Al6Cd2Hg2Se14Zn in P2_1, No. 4 by ML-r2SCAN+rVV10 and r2SCAN => energy-harvesting figure of merit FOM_max 0.80 GPa
Al3PbTe4 in P6_3mc, No. 186 by ML-r2SCAN+rVV10 and r2SCAN => energy-harvesting figure of merit FOM_max 0.07 GPa
Fr4YH18IrPt2 in P21 by ML-r2SCAN => energy-harvesting figure of merit FOM_max 0.47 GPa
Be31C16Zn in I-43m, No. 217 by ML-r2SCAN => energy-harvesting figure of merit FOM_max 0.77 GPa
Ag2S2Se2SnSr in C2, No. 5 by ML-r2SCAN => energy-harvesting figure of merit FOM_max 1.55 GPa
F12Sb2Sr in C2, No. 5 by ML-r2SCAN+rVV10 and r2SCAN => energy-harvesting figure of merit FOM_max 0.87 GPa
CuAlRh4S8 in F-43m by ML-r2SCAN and HSE06 => energy-harvesting figure of merit FOM_max 0.02 GPa
Al4Ga4MgSnTe14 in P-4, No. 81 by ML-r2SCAN => energy-harvesting figure of merit FOM_max 0.24 GPa
CaSn4O5 in P3m1 by ML-r2SCAN => energy-harvesting figure of merit FOM_max 1.98 GPa
GdO24Sc15 in C2, No. 5 by ML-r2SCAN and HSE06 => energy-harvesting figure of merit FOM_max 0.00 GPa
Cu2In2PdS5 in Cm, No. 8 by ML-r2SCAN => energy-harvesting figure of merit FOM_max 1.54 GPa
Cu2Ga2MgSe5 in Cm, No. 8 by ML-r2SCAN => energy-harvesting figure of merit FOM_max 0.13 GPa
ordered Ba0.5Ca0.5Al2O4 in Imm2, No. 44 by ML-r2SCAN => energy-harvesting figure of merit FOM_max 5.55 GPa
CaZr(SO4)3 in R3c by ML-r2SCAN => energy-harvesting figure of merit FOM_max 0.26 GPa
AgCaCoF6 in Cc, No. 9 by ML-r2SCAN+U and HSE06 => energy-harvesting figure of merit FOM_max 1.60 GPa
GaMoO5 in Cm, No. 8 by ML-r2SCAN+U+rVV10 and HSE06 => energy-harvesting figure of merit FOM_max 8.72 GPa
GaMoO6Te in Pc, No. 7 by ML-r2SCAN+U and HSE06 => energy-harvesting figure of merit FOM_max 3.02 GPa
ordered Ba0.5Ca0.5Sc2O4 in Imm2, No. 44 by ML-r2SCAN => energy-harvesting figure of merit FOM_max 2.26 GPa
Mg3In2Ga4Se8S4 in I-4 by ML-r2SCAN and PBEsol+U => energy-harvesting figure of merit FOM_max 0.67 GPa
As4Te3 in I-43d, No. 220 by ML-r2SCAN+rVV10 and r2SCAN => energy-harvesting figure of merit FOM_max 0.58 GPa
MoO6ScTl in P321, No. 150 by ML-r2SCAN => energy-harvesting figure of merit FOM_max 2.24 GPa
BaZn4Se5 in P-4m2 by ML-r2SCAN+rVV10 and r2SCAN => energy-harvesting figure of merit FOM_max 0.17 GPa
Mg3Se2Te in Cc, No. 9 by ML-r2SCAN => energy-harvesting figure of merit FOM_max 0.72 GPa
Zn3In6Se12S2 in I-42m by ML-r2SCAN+rVV10 and r2SCAN => energy-harvesting figure of merit FOM_max 0.24 GPa